# Approximate values from a learned model (not simulated directly)

Q: What does ML-DFT-r2SCAN give for C4 Mg1 N4 Ni1 in P42/mcm?
A: The static εr is 3.7.

Q: What does ML-r2SCAN and PBEsol+U give for Cs2 Ga1 P1 in P-62m?
A: The static εr is 12.

Q: What does ML-r2SCAN and r2SCAN+rVV10 give for barite (barium sulfate)?
A: The static εr is 10.

Q: What does ML-r2SCAN and r2SCAN+rVV10 give for Bi3 K6 Rb9 S15 Sc2 in P213?
A: The static εr is 8.

Q: What does ML-r2SCAN+U and HSE06 give for Ga3O2(BO3) in Pbam?
A: The static εr is 12.

Task: estimate the ML-r2SCAN and r2SCAN+rVV10 result for Ba2 In1 Sb1 Se5 in Cmc21.
Answer: static εr 27

Q: What does ML-DFT-r2SCAN give for Ba1 C2 K2 O6 in R-3m?
A: The static εr is 8.

Q: What does ML-r2SCAN+U, with HSE06's ε∞ give for ZnFeO2 in R-3m?
A: The static εr is 19.